Surrogate-model predictions

{"compound": "Si", "space_group": "Fd-3m", "system": "Ti_Si–V_Si pair carrying total charge -2, diamond-cubic", "method": "surrogate r2SCAN", "rate-limiting migration barrier [eV]": 1.87}
{"compound": "bixbyite Sc2O3", "system": "zirconium in place of one scandium atom next to a manganese interstitial", "method": "ML-predicted HSE06", "remark": "shallow levels aren't counted", "thermodynamic charge transition level (+1/0) from the valence band [eV]": 4.61}
{"compound": "A-type La2O3", "system": "complex of Mn on the La sublattice and Sr occupying one La site at nearest-neighbour separation", "method": "ML-HSE06", "remark": "shallow levels aren't counted", "(+1/0) level measured from the valence band maximum [eV]": 0.85}
{"compound": "β-Si3N4", "system": "Mg substituting for Si paired with Te at a N site", "method": "ML-predicted HSE06", "remark": "shallow levels aren't counted", "position of the -1/-3 level above the VBM [eV]": 5.68}
{"compound": "wurtzite GaN", "space_group": "P63mc", "system": "V_Ga vacancy beside In at a Ga site", "method": "surrogate HSE06", "binding energy of the pair in charge state 0 [eV]": 0.11}
{"compound": "monoclinic HfO2", "system": "C-on-O substitution next to the Na-on-Hf substitution", "method": "ML-HSE06", "remark": "shallow levels aren't counted", "energy of the -3/-5 transition above the valence band top [eV]": 4.23}
{"compound": "hafnon (HfSiO4)", "system": "La at a Si site beside an In atom occupying a Si site", "method": "ML-estimated HSE06", "complex binding energy, In_Si(-1) + La_Si(-1) → In_Si–La_Si(-2) [eV]": -0.3}
{"compound": "zinc-blende GaAs", "system": "mobile interstitial Fe, q = +2", "method": "ML-r2SCAN", "migration barrier [eV]": 0.69}
{"compound": "wurtzite ZnO", "system": "complex of substitutional P on the O sublattice and Zn substituting for O", "method": "ML-predicted HSE06", "remark": "shallow levels aren't counted", "transition level above valence band (0/-1) [eV]": 2.45}
{"compound": "monoclinic ZrO2", "system": "1NN complex of the Co_i defect with one C atom in an interstitial position", "method": "ML-HSE06", "equilibrium binding energy at mid-gap [eV]": -0.23}
{"compound": "BN", "space_group": "F-43m", "system": "F on N's site next to In on B's site", "method": "estimated HSE06", "remark": "shallow levels aren't counted", "E(0/-1) − E_VBM [eV]": 5.18}
{"compound": "zinc-blende SiGe", "system": "S on Si's site next to S on Si's site, an ordered alloy", "method": "ML-HSE06", "neutral complex dissociation energy [eV]": 0.67}
{"compound": "monoclinic Ga2O3", "system": "As on O's site next to Ti on Ga's site", "method": "surrogate HSE06", "energy released by the reaction As_O(+3) + Ti_Ga(+1) → As_O–Ti_Ga(+4) [eV]": -0.95}
{"compound": "ZrSiO4", "space_group": "I41/amd", "system": "migration of interstitial Cd, zircon-type, charge +2", "method": "surrogate r2SCAN", "migration barrier [eV]": 0.14}
{"compound": "WC-type TaN", "system": "I_N–V_N pair", "method": "estimated r2SCAN", "kinetic barrier to long-range diffusion [eV]": 4.54}
{"compound": "α-quartz SiO2", "system": "C_O-N_i pair", "method": "ML-HSE06", "defect-pair binding energy for C_O(0) + N_i(-1) → C_O–N_i(-1) [eV]": 1.98}
{"compound": "CaF2", "space_group": "Fm-3m", "system": "antimony hopping via vacancies, fluorite-type, on Ca's site, paired with a vacancy of Ca, charge -1", "method": "ML-r2SCAN", "migration energy [eV]": 2.13}
{"compound": "diamond-cubic Ge", "system": "nearest-neighbour pair of the Sn_Ge substitutional defect and the Te-on-Ge substitution", "method": "ML-predicted HSE06", "binding energy with pair and constituents neutral [eV]": 0.06}
{"compound": "Hf0.5Zr0.5O2 in hafnia's polar orthorhombic form, with Hf and Zr in alternate (001) planes", "system": "W at a site normally held by Hf immediately neighbouring K on the Hf sublattice", "method": "ML-estimated HSE06", "remark": "shallow levels aren't counted", "location of ε(-5/-6) above the valence band edge [eV]": 5.39}
{"compound": "Al2O3", "system": "Te_O–V_O complex in the -2 charge state, θ-phase", "method": "estimated r2SCAN", "energy barrier for diffusion (excluding formation) [eV]": 4.51}
{"compound": "InGaZnO4", "space_group": "P2/m", "system": "Zn monovacancy next to Zr on the In sublattice, an ordered alloy", "method": "estimated HSE06", "remark": "shallow levels aren't counted", "transition level above valence band (+2/+1) [eV]": 0.68}
{"compound": "4H-SiC", "system": "Pt on C's site next to interstitial Be", "method": "ML-predicted HSE06", "association energy for Pt_C(0) + Be_i(+1) → Pt_C–Be_i(+1) [eV]": 2.07}
{"compound": "orthorhombic Si2N2O", "system": "complex of a Sn_Si substitution and a Te_N substitution", "method": "surrogate HSE06", "remark": "shallow levels aren't counted", "+2/+1 charge-state transition energy above the VBM [eV]": 0.57}
{"compound": "wurtzite AlN", "space_group": "P63mc", "system": "substitutional Zn on the Al sublattice beside Sr substituting for Al", "method": "ML-predicted HSE06", "binding energy (positive if they attract) (Sr_Al(-1) + Zn_Al(-1) → Sr_Al–Zn_Al(-2)) [eV]": -0.46}
{"compound": "CuAu-I ordered InGaAs2", "space_group": "P-4m2", "system": "P_Ga substitution beside a La atom occupying an In site, an ordered alloy", "method": "surrogate HSE06", "binding energy (Fermi level at the valence band's top) [eV]": 0.15}
{"compound": "zinc-blende ZnSe", "system": "single Cl atom replacing Se directly beside the F-on-Se substitution", "method": "ML-HSE06", "binding energy in the neutral charge state [eV]": 0.97}
{"compound": "ZnS", "space_group": "F-43m", "system": "0 state of the interstitial Pt atom, zinc-blende", "method": "surrogate r2SCAN", "migration barrier [eV]": 0.79}
{"compound": "bixbyite In2O3", "system": "nearest-neighbor pair of Ca on the In site and Be at an In site", "method": "estimated HSE06", "complex binding energy, Be_In(+1) + Ca_In(0) → Be_In–Ca_In(+1) [eV]": 1.24}
{"compound": "rutile GeO2", "system": "Sb atom occupying a Ge site beside Li in place of one Ge atom", "method": "surrogate HSE06", "binding energy (positive if they attract) (between neutral defects) [eV]": 3.61}
{"compound": "α-SnO", "space_group": "P4/nmm", "system": "La_Sn-H_i pair", "method": "ML-estimated HSE06", "energy released by the reaction La_Sn(+1) + H_i(+1) → La_Sn–H_i(+2) [eV]": 0.07}
{"compound": "zinc-blende GaP", "space_group": "F-43m", "system": "one Be atom in place of a host Ga atom and the Si_P substitutional defect on neighbouring sites", "method": "ML-estimated HSE06", "binding energy of the neutral pair [eV]": 0.2}
{"compound": "YF3", "system": "interstitially diffusing I in charge state -1, orthorhombic", "method": "surrogate r2SCAN", "diffusion barrier [eV]": 0.89}